compound & functional & remark & volumetric mass density [g/cm3] \\
\hline
glassy La–Te–S (28 at.% La, 61 at.% Te and 11 at.% S) & ML-r2SCAN+rVV10 & a learned potential made the glass & 5.78 \\
glassy Pd–N (23 at.% Pd and 77 at.% N) & ML-r2SCAN meta-GGA & a learned potential made the glass & 4.96 \\
glassy InSnGaAlO$_{x}$ (In:Sn:Ga:Al = 45:33:17:5) & ML-r2SCAN+rVV10 & a learned potential made the glass & 6.41 \\
glassy zirconium aluminum oxide (Al/(Zr+Al) = 0.18) & ML-r2SCAN+rVV10 & a learned potential made the glass & 5.19 \\
glassy silicon hafnium zirconium oxide (Si$_{0.78}$Hf$_{0.17}$Zr$_{0.05}$O$_{2}$) & ML-r2SCAN+rVV10 & a learned potential made the glass & 3.33 \\
melt-quenched amorphous Zr–Au–Cu (66 at.% Zr, 23 at.% Au and 11 at.% Cu) & ML-r2SCAN meta-GGA & a learned potential made the glass & 9.13 \\
glassy zirconium phosphorus oxide (P/(Zr+P) = 0.05) & ML-r2SCAN+rVV10 & a learned potential made the glass & 5.35 \\
melt-quenched amorphous Co–Ti–B–P (61 at.% Co, 7 at.% Ti, 18 at.% B and 14 at.% P) & ML-r2SCAN meta-GGA & a learned potential made the glass & 7.45 \\
glassy lanthanum aluminum oxide (La$_{0.66}$Al$_{0.34}$O$_{1.5}$) & ML-r2SCAN+rVV10 & a learned potential made the glass & 5.43 \\
melt-quenched amorphous Ti–Cu–Hf (51 at.% Ti, 27 at.% Cu and 22 at.% Hf) & ML-r2SCAN meta-GGA & a learned potential made the glass & 8.03 \\
amorphous Ti47Te35Zr18 oxide & ML-r2SCAN+rVV10 & a learned potential made the glass & 4.78 \\
amorphous Al81Zr19 oxide & ML-r2SCAN+rVV10 & a learned potential made the glass & 3.72 \\
amorphous Si58Ba31La11 oxynitride with 16% N & ML-r2SCAN+rVV10 & a learned potential made the glass & 4.17 \\
amorphous Ni75Hf25 oxynitride with 95% N & ML-r2SCAN+rVV10 & a learned potential made the glass & 7.84 \\
amorphous Bi80La20 oxynitride with 46% N & ML-r2SCAN+rVV10 & a learned potential made the glass & 7.54 \\
melt-quenched amorphous Mo–Al–B (52 at.% Mo, 13 at.% Al and 35 at.% B) & ML-r2SCAN meta-GGA & a learned potential made the glass & 7.73 \\